Estimates from a network trained on simulations (not simulated directly).

orthorhombic CoFeO₅V in Cmc2₁, orthorhombic; ML-HSE06; estimated band gap: 2.8 eV
hexagonal Zr₂InN(0001)/trigonal BaMg₂P₂(0001) interface; ML-r²SCAN+rVV10 with HSE06 band edges (remark: this method failed a lab check); electron barrier: 0.0 eV